Estimated by a model fitted to DFT

## Zn(0001) deposited on Ca(110)
ML-predicted r2SCAN+rVV10 results
work of separation: 1.6 J/m²

## F-43m ZnS(110) on Pnma BaCO3(101)
ML-predicted r2SCAN+rVV10 results
work of separation: 0.5 J/m²

## K(110) in contact with corundum-type In<sub>2</sub>O<sub>3</sub>(11−20)
ML-predicted r2SCAN+rVV10 results
remark: this method failed a lab check: a work of adhesion's change between two substrates
work of separation: 1.1 J/m²

## IrO<sub>2</sub>(110) deposited on FeGa<sub>3</sub>(001)
ML-predicted r2SCAN+rVV10 results
remark: this method failed a lab check: work of separation
work of separation: 2.8 J/m²

## Ni(111) on SiO2(001) (α-cristobalite structure)
ML-predicted r2SCAN+rVV10 results
remark: this method failed a lab check: a work of adhesion's change between two substrates
work of separation: 1.9 J/m²

## I-42d AgGaTe2(101) on Fm-3m KBr(110)
ML-predicted r2SCAN+rVV10 results
work of separation: 0.2 J/m²

## RuAl(110) in contact with ZrSiO<sub>4</sub>(101)
ML-predicted r2SCAN+rVV10 results
remark: this method failed a lab check: a work of adhesion's change between two substrates
work of separation: 1.4 J/m²

## LuVO<sub>4</sub>(100) deposited on Pd<sub>3</sub>P<sub>2</sub>S<sub>8</sub>(0001)
ML-predicted r2SCAN+rVV10 results
work of separation: 0.2 J/m²

## Fm-3m Co2FeAl(110) on F-43m BeS(110)
ML-predicted r2SCAN+rVV10 results
remark: this method failed a lab check: work of separation
work of separation: 1.2 J/m²

## HfGe<sub>2</sub>(010) deposited on LaZn(100)
ML-predicted r2SCAN+rVV10 results
work of separation: 3.1 J/m²

## Cu<sub>3</sub>Ge(001) deposited on TaB<sub>2</sub>(10-11)
ML-predicted r2SCAN+rVV10 results
work of separation: 2.6 J/m²

## FePd(001) deposited on NiSb(0001)
ML-predicted r2SCAN+rVV10 results
work of separation: 3.9 J/m²